Approximate values from a learned model for materials that may not exist (not first-principles results)

Calculations on P_S in AgCuGaBS4 (Pc) with an ML model of the study of a defect (r2SCAN+rVV10, against HSE06's band edges) (remark: further charges may be stable) yield a defect's formation energy in mid-gap, under the growth that favours it of 0.79 eV.
Calculations on H_i in As2Te2S (R-3m) with an ML model of the study of a defect (r2SCAN+rVV10, against HSE06's band edges) (remark: further charges may be stable) yield a defect's formation energy in mid-gap, under the growth that favours it of 1.40 eV.
Calculations on Mn on As's site in NaMnAs (P4/nmm) (in the growth that favours it most) with ML-r2SCAN+rVV10 with HSE06 band edges (remark: further charges may be stable) yield a formation energy with Fermi level in mid gap of 2.10 eV.
Calculations on Li_Mg in MgAl2C2 (P-3m1) (Δμ at the growth limit of lowest defect ΔH_f) with ML-r2SCAN with HSE06 band edges (remark: further charges may be stable) yield a formation energy with Fermi level in mid gap of 0.29 eV.
With ML-r2SCAN with HSE06 band edges, we obtain for F_O in BaLa2O4 (Fd-3m) (Δμ at the growth limit of lowest defect ΔH_f) (remark: further charges may be stable) a formation energy with Fermi level in mid gap of -1.11 eV.
With ML-r2SCAN+rVV10 with HSE06 band edges, we obtain for F_Se in TeSe (P1) (Δμ at the growth limit of lowest defect ΔH_f) (remark: further charges may be stable) a formation energy with Fermi level in mid gap of 1.11 eV.
With ML-r2SCAN with HSE06 band edges, we obtain for N on O's site in LiCuCO3 (P21/c) (in the growth that favours it most) (remark: further charges may be stable) a formation energy with Fermi level in mid gap of 1.72 eV.
Calculations on Nb_i in PdNbO3 (C2/m) (Δμ at the growth limit of lowest defect ΔH_f) with ML-r2SCAN with HSE06 band edges (remark: further charges may be stable) yield a formation energy with Fermi level in mid gap of 5.52 eV.